Neural-network predictions for real and hypothetical materials (not first-principles results).

ML-r2SCAN+rVV10 with HSE06 band edges run on I4/m Ti₄O₅(100) on a Pm3̄m Ca₃SnO(110) substrate (remark: this method failed a lab check) finished: electron barrier = 0.55 eV
ML-r2SCAN+rVV10 with HSE06 band edges run on Pnnm Pd₂B(101) on a Pa3̄ MgTe₂(110) substrate, coincidence cell 2 (remark: this method failed a lab check) finished: electron barrier = 0.98 eV
ML-r2SCAN+rVV10 with HSE06 band edges run on P6̄m2 WN(101̄0) on a F4̄3m ZnS(110) substrate, coincidence cell 2 (remark: this method failed a lab check) finished: electron barrier = 1.73 eV
ML-r2SCAN+rVV10 with HSE06 band edges run on Fd3̄m LiGa(110) on a Fm3̄m Li₃Sb(110) substrate, coincidence cell 3 (remark: this method failed a lab check) finished: electron barrier = 0.40 eV
ML-r2SCAN+rVV10 with HSE06 band edges run on P3̄m1 Ag₂F(011̄1) on an I4̄2d CuAlS₂(101) substrate (remark: this method failed a lab check) finished: electron barrier = 2.12 eV
ML-r2SCAN+rVV10 with HSE06 band edges run on P6/mmm YB₂(112̄0) on a Pm3̄m BaZrO₃(100) substrate, coincidence cell 2 (remark: this method failed a lab check) finished: electron barrier = 0.96 eV
ML-r2SCAN+rVV10 with HSE06 band edges run on P-3m1 Ni2In3(01-11) on Fddd Sc2S3(001) (remark: this method failed a lab check) finished: electron barrier = 0.30 eV
ML-r2SCAN+rVV10 with HSE06 band edges run on Pm3̄m LaCd(110) on a Pnma YCrO₃(001) substrate (remark: this method failed a lab check) finished: electron barrier = 1.61 eV
ML-r2SCAN+rVV10 with HSE06 band edges run on Fd3̄m ScNi₂(111) on a Fm3̄m SrO(100) substrate, coincidence cell 2 (remark: this method failed a lab check) finished: electron barrier = 0.66 eV
ML-r2SCAN+rVV10 with HSE06 band edges run on P6₃/mmc Ti₂AlN(0001) on an Im3̄ IrAs₃(110) substrate (remark: this method failed a lab check) finished: electron barrier = 1.01 eV
ML-r2SCAN+rVV10 with HSE06 band edges run on Im3̄m Fe(110) on a Fm3̄m BaS(100) substrate (remark: this method failed a lab check) finished: electron barrier = 0.26 eV
ML-r2SCAN+rVV10 with HSE06 band edges run on P3̄m1 Ni₂In₃(011̄1) on a Pbcn CaNb₂O₆(010) substrate, coincidence cell 2 (remark: this method failed a lab check) finished: electron barrier = 0.96 eV
ML-r2SCAN+rVV10 with HSE06 band edges run on P4₂/mnm TaO₂(100) on an I4₁/amd ScVO₄(101) substrate (remark: this method failed a lab check) finished: electron barrier = 0.26 eV
ML-r2SCAN+rVV10 with HSE06 band edges run on Fm3̄m Co₂FeAl(111) on a Cmc2₁ Cs₂Se₃(110) substrate (remark: this method failed a lab check) finished: electron barrier = 1.08 eV
ML-r2SCAN+rVV10 with HSE06 band edges run on Fm3̄m Al(111) on a P4/nmm PbBrF(001) substrate (remark: this method failed a lab check) finished: electron barrier = 0.17 eV
ML-r2SCAN+rVV10 with HSE06 band edges run on Fm3̄m NiSi₂(110) on a Fm3̄m RbBr(100) substrate, coincidence cell 3 (remark: this method failed a lab check) finished: electron barrier = 3.00 eV
ML-r2SCAN+rVV10 with HSE06 band edges run on Fd3̄m LiGa(100) on a Fddd Ag₂SO₄(001) substrate (remark: this method failed a lab check) finished: electron barrier = 0.82 eV
ML-r2SCAN+rVV10 with HSE06 band edges run on P4/nmm HfSiS(001) on a P2₁2₁2₁ As₂O₅(100) substrate (remark: this method failed a lab check) finished: electron barrier = -0.01 eV
ML-r2SCAN+rVV10 with HSE06 band edges run on Fm3̄m Ca(111) on a Cmcm NaAlF₄(010) substrate (remark: this method failed a lab check) finished: electron barrier = 1.07 eV
ML-r2SCAN+rVV10 with HSE06 band edges run on P6₃/mmc PtSb(101̄0) on a Fd3̄m Si(111) substrate (remark: this method failed a lab check) finished: electron barrier = 0.73 eV
ML-r2SCAN+rVV10 with HSE06 band edges run on Fm3̄m Al(110) on a Pnma LaYO₃(100) substrate (remark: this method failed a lab check) finished: electron barrier = 2.26 eV
ML-r2SCAN+rVV10 with HSE06 band edges run on P6/mmm LaZn5(10-10) on Pnma YAlO3(001), fit 2 (remark: this method failed a lab check) finished: electron barrier = 3.06 eV
ML-r2SCAN+rVV10 with HSE06 band edges run on I4₁md TaP(001) on a Fm3̄m PbTe(100) substrate (remark: this method failed a lab check) finished: electron barrier = 0.01 eV
ML-r2SCAN+rVV10 with HSE06 band edges run on P6₃mc MoN(101̄0) on a Pnma CaZrO₃(010) substrate, coincidence cell 2 (remark: this method failed a lab check) finished: electron barrier = 1.71 eV